Estimated by a model fitted to DFT

According to ML-estimated HSE06, P on the O site paired with Ti replacing a Hf atom in monoclinic HfO2 (P21/c) (remark: shallow levels aren't counted) has a ε(+3/-1) referenced to the valence band edge of 2.58 eV. At the ML-predicted HSE06 level, the nearest-neighbour pair of the Cl interstitial and the Na-on-Ga substitution in β-Ga2O3 (remark: shallow levels aren't counted) shows a 0/-1 charge-state transition energy above the VBM of 1.13 eV. According to estimated HSE06, the Lu_Ga-F_i complex in wurtzite GaN (remark: shallow levels aren't counted) has a transition level above valence band (0/-1) of 0.64 eV. At the ML-predicted HSE06 level, the first-neighbour pair formed by substitutional Li on the Al site and Lu occupying one Al site in wurtzite AlN (P63mc) (remark: shallow levels aren't counted) shows a transition level above valence band (+1/0) of 0.7 eV.